Surrogate-model predictions

| Crystal | Theory | Remark | W_sep [J/m^2] |
|---|---|---|---|
| Im-3m Ta(110) on P63mc CdSe(10-10) | surrogate r2SCAN+rVV10 | this method failed a lab check: work of separation | 1.93 |
| Ca (111) (Fm3̄m)/V₃Sn (100) (Pm3̄n) interface | surrogate r2SCAN+rVV10 | - | 2.1 |
| Pnnm Pd2B(010) on Pnnm PtO2(010) | surrogate r2SCAN+rVV10 | this method failed a lab check: work of separation | 4.39 |
| V (100) (Im3̄m)/Ag₂F (011̄1) (P3̄m1) interface | surrogate r2SCAN+rVV10 | - | 3.12 |